ML estimates (not first-principles results):

Crystal  Theory  Remark  Estimated Tauc band gap [eV]
amorphous 92.5SiO2·7.5Sc2O3  ML-r2SCAN with HSE06's shift  a learned potential made the glass; this method failed a lab check  6.46
amorphous 76.9SiO2·18.3Al2O3·4.7BaO  ML-r2SCAN with HSE06's shift  a learned potential made the glass; this method failed a lab check  6.65
a-Y0.64Hf0.32Si0.04O0.948N0.488  ML-r2SCAN with HSE06's shift  a learned potential made the glass; this method failed a lab check  3.54
a-Lu0.65P0.35O0.602N0.832  ML-r2SCAN with HSE06's shift  a learned potential made the glass; this method failed a lab check  3.77